Estimated by a model fitted to DFT

estimated DFT-HSE06 run on ordered Hf0.5Zr0.5O2 (#7), P_Hf–Ba_Hf complex, atomically ordered alloy (remark: shallow levels aren't counted) finished: trap level Et − Ev (1+/1−) = 1.58 eV
surrogate DFT-HSE06 run on polar orthorhombic HfO2 (#29), complex of vanadium in an interstitial position and a Mg substitutional on Hf (remark: shallow levels aren't counted) finished: trap level Et − Ev (0/1−) = 3.85 eV
surrogate DFT-HSE06 run on wurtzite GaN (P63mc), As on Ga's site next to F on N's site (remark: shallow levels aren't counted) finished: trap level Et − Ev (4+/2+) = 0.68 eV
surrogate DFT-HSE06 run on InGaZnO4 (#10), P_Zn–Ge_In complex, atomically ordered alloy (remark: shallow levels aren't counted) finished: trap level Et − Ev (4+/2+) = 2.07 eV